| compound | symmetry | system | theory | remark | result |
|---|---|---|---|---|---|
| Ba2ScTaO6 | I4/m | - | ML-r2SCAN | - | optical dielectric constant calculated with r2SCAN 4.53 |
| KTaO3/KNb0.5Sb0.5O3 on K0.5Na0.5NbO3(001) | - | - | an ML model of a dielectric-dependent hybrid+SOC | this method failed a lab check | conduction band offset of KNb0.5Sb0.5O3 with respect to KTaO3 0.64 eV |
| AuIn2(111)/WS2 monolayer | - | - | ML-r2SCAN+rVV10 | - | work of separation without relaxation 0.40 J/m^2 |
| ZrSiO4 | I41/amd | N substituting for Si (N_Si), Δμ at the growth limit of lowest defect ΔH_f | ML-r2SCAN with HSE06 band edges | further charges may be stable | formation energy ΔE_f with the Fermi level at the center of the bandgap 6.06 eV |
| BeGeMo3O9 | Cc | - | ML-r2SCAN+rVV10 | - | formation enthalpy -2.15 eV atom⁻¹ |
| rhombohedral MoS2(0001)/cubic Ge(100) interface | - | - | ML-r2SCAN+rVV10 with HSE06 band edges | - | valence band offset of MoS2 with respect to Ge -0.80 eV |
| AcHgIO6 | P312 | - | ML-r2SCAN | - | electron effective mass m* 0.45 m_0 |
| Tc2Mn3Be(10-10) surface | P-3m1 | - | ML-RPBE | - | DFT-RPBE OH adsorption energy -0.93 eV |